Estimates for ideal, clean interfaces

compound, theory, remark, result
cubic FeNi₃ (110)/hexagonal Pt₂Ge (10-11) interface, estimated r2SCAN+rVV10, -, separation work 3.57 J/m²
P63/mmc Tb(10-10) on Pnnm CrB4(101), estimated r2SCAN+rVV10, -, separation work 3.83 J/m²
rhombohedral SrSn₂As₂ (0001)/rhombohedral RbDyO₂ (10-14) interface, estimated r2SCAN+rVV10, this method failed a lab check: work of separation, separation work 0.37 J/m²
Al₃Sc (111)/NbB (111) interface, estimated r2SCAN+rVV10, "this method has passed no lab check, and failed one on pairs that react", ideal work of separation (W_sep) 3.3 J/m²